Calculated results with some random noise added

monoclinic HfO2, one H atom in an interstitial position as a nearest neighbour of one Sc atom in place of a host Hf atom by approximate HSE06 -> 0/-2 thermodynamic level (from VBM) 4.14 eV
monoclinic Ga2O3, Be on Ga's site next to Fe on Ga's site by approximate HSE06 -> transition level for 0/-1 relative to the VBM 1.72 eV